| Crystal | Space group | System | Theory | Remark | Acceptor ionization energy (-/0) [eV] |
|---|---|---|---|---|---|
| tetragonal lanthanum oxytelluride | No. 139 | Zr_La | ML-r²SCAN with HSE06 band edges | further charges may be stable | 2.5 |
| orthorhombic Mg2GaSbN4 | No. 31 | Cr_Mg | ML-DD-RSH-CAM | further charges may be stable | 3.3 |